Learned estimates of DFT results for materials that may not exist (not first-principles results).

Cr(110) on top of Al2SiO5(001)
functional: ML-r2SCAN+rVV10
remark: this method failed a lab check
work of separation (WoS): 1.46 J/m^2

hafnium metal (Hf) [P6_3/mmc], dilute Hg solute
functional: ML-r2SCAN meta-GGA
solution energy relative to the elemental solute: -0.10 eV

ZrSiSe contact to ML SnSe2
functional: ML-r2SCAN+rVV10 with HSE06 band edges
remark: this method failed a lab check
n-type Schottky barrier height: 0.21 eV

interface of SrTiO3 with PbHfO3 grown on KTaO3(001)
functional: an ML model of a dielectric-dependent hybrid+SOC
remark: this method failed a lab check
valence band offset ΔE_v (positive if lower in PbHfO3): -0.47 eV

amorphous Si66Ge28Fe6 oxynitride with 82% N
functional: ML-r2SCAN+rVV10
remark: a learned potential made the glass
modulus of elasticity in tension: 188 GPa

Na8SbTeP [C2/m]
functional: ML-r2SCAN+rVV10
hole effective mass: 1.14 m0

Cs4In8Cu3Te8As5 [P4/mmm]
functional: ML-r2SCAN+rVV10
remark: without LO-TO splitting
top zone-centre optical mode: 233 cm-1

TiPd3Zn2 [P4/mmm]
functional: ML-r2SCAN meta-GGA
room-temperature resistivity: 14.5 μΩ cm